Estimated by a model fitted to DFT

Calculations on rhombohedral Bi<sub>2</sub>Te<sub>2</sub>S(0001) with an anti-ThCr2Si2-type Gd<sub>2</sub>BiO<sub>2</sub>(101) overlayer with estimated r2SCAN+rVV10 (remark: this method failed a lab check: work of separation) yield a work of separation of 0.53 J/m².

With estimated r2SCAN+rVV10, we obtain for tetragonal SrHBr(001) with a trirutile MgSb<sub>2</sub>O<sub>6</sub>(100) overlayer a work of separation of 0.34 J/m².

Calculations on cubic PrB<sub>6</sub>(111) with a C11b TaNi<sub>2</sub>(110) overlayer with estimated r2SCAN+rVV10 yield a work of separation of 3.14 J/m².

With estimated r2SCAN+rVV10, we obtain for orthorhombic K<sub>2</sub>SO<sub>4</sub>(100) with a tetragonal TiAl(101) overlayer (remark: this method failed a lab check: work of separation) a work of separation of 0.71 J/m².